These calculated values have been blurred a little, so none is exact

approximate HSE06 predicts that a N_O substitution paired with a Ti atom occupying a Hf site in polar orthorhombic HfO2 (space group Pca21) has a transition level above valence band (+3/+1) of 1.74 eV.

approximate HSE06 predicts that La occupying one Zr site and the La-on-Zr substitution side by side in monoclinic ZrO2 (remark: the host may rearrange around La_Zr–La_Zr(+2); the host may rearrange around La_Zr–La_Zr(0)) has a ε(+2/0) referenced to the valence band edge of 0.06 eV.

approximate HSE06 predicts that Si substituting for C beside Sc on the Si site in 4H-SiC has a transition level above valence band (0/-1) of 1.06 eV.

approximate HSE06 predicts that interstitial H next to interstitial H in α-SnO (space group P4/nmm) has a +2/0 level relative to the VBM of -0.07 eV.

approximate HSE06 predicts that Bi on Si's site next to Se on Si's site in c-Si has a thermodynamic charge transition level (+1/0) from the valence band of 0.69 eV.

approximate HSE06 predicts that the 1NN complex of one As atom in place of a host Si atom with the Ga_Si substitutional defect in low quartz (SiO2) has a transition level above valence band (+1/0) of 0.16 eV.

approximate HSE06 gives the Mg_B substitutional defect next to Be on the B sublattice in h-BN (remark: the host may rearrange around Be_B–Mg_B(+1); Be_B–Mg_B(0) has rearranged away from the named sites) a +1/0 level, VBM-referenced of -0.24 eV.

approximate HSE06 gives Fe on Ga's site next to Zn on Ga's site in β-Ga2O3 a +1/0 ionization level above the VBM of 0.7 eV.

approximate HSE06 predicts that C on N's site in wurtzite GaN has a location of ε(0/-1) above the valence band edge of 0.58 eV.

approximate HSE06 gives the Y-on-Hf substitution and Ta at a site normally held by Hf side by side in HfZrO4 (space group Pc) (an ordered alloy) (remark: some electrons of Ta_Hf–Y_Hf(-4) may be the host's own; some electrons of Ta_Hf–Y_Hf(-5) may be the host's own; Ta_Hf–Y_Hf(-5) may not be converged) a -4/-5 ionization level above the VBM of 5.09 eV.

approximate HSE06 predicts that a vacancy left by a missing Si atom immediately neighbouring the O-on-N substitution in β-Si3N4 (space group P63/m) (remark: the host may rearrange around O_N–v_Si(-1); O_N–v_Si can rearrange into a lower defect) has a E(-1/-3) − E_VBM of 2.82 eV.

approximate HSE06 predicts that Hf on Y's site next to a vacancy of O in bixbyite Y2O3 has a location of ε(+3/+2) above the valence band edge of 2.8 eV.